Within ML-DFT-r2SCAN, the (010) facet of orthorhombic MgSn2O5 in Cmcm (from the bulk band edges) is found to have an electron affinity of 5.27 eV. Within ML-r2SCAN+rVV10, the (102) surface of CaY2Se4 in I-42d (from the bulk band edges) is found to have an electron affinity of 2.99 eV.